Estimates, from a fitted model

Columns: ML-estimated direct band gap [electron volts]; ML-estimated high-frequency dielectric constant; ML-estimated static dielectric constant; ML-estimated Debye θ [K]; ML-estimated volume modulus [GPa]
Ga4SiO4, 3.8 4.36 8.9 408 84
RbZrNbO3, 1.6 6.5 19.6 420 134
TiTl3S3, 1.7 8.2 28.1 129 20.9
Ge0.37Sn0.63S, 1.4 11.9 25.6 234 38.6
Ge0.13Sn0.87S, 1.3 11.9 30.7 222 33.2
Ca12Cu17O29 (space group No. 216), 1.8 6.5 13.0 399 99
NdHo3Te6, 0.78 10.4 19.4 195 52
LaMoN3, 1.9 11.9 39.7 432 161
Nb2Os3S11, 0.67 16.0 15.5 260 55
Al2FeSbSe7, 1.3 7.7 13.6 200 27.4
Rb2CuC2, 3.1 3.82 8.1 183 24.1
SrAlCoTe3, 0.9 8.2 14.1 194 33.3
Rb9Cr4Sb2Cl27, 3.0 3.30 7.5 186 17.4
GeS0.58Se0.42, 1.4 12.0 20.5 243 38.9
Sr2Os2O7, 0.39 8.5 24.4 402 150
ordered Al0.5In0.5As (space group No. 216), 1.7 9.6 12.3 301 69
K0.9Na0.1Mo5O13, 1.2 5.1 13.5 361 64
Cs2Bi0.3AgAu0.7F6, 2.7 3.09 8.7 184 39.8
Co4SiC4, 0.67 17.9 23.3 589 224
Na6LaInS6, 3.6 4.15 10.5 281 34.5
Cu3Fe2O15Sr2Tb3, 1.3 7.6 30.3 443 147
Li7TaN4, 4.0 4.61 12.9 589 79
Al0.15Ga1.85O3, 5.3 3.52 11.1 569 186
Pb0.52Sr0.48Ti0.995Mn0.005O3 (space group No. 99), 3.6 5.8 565 394 115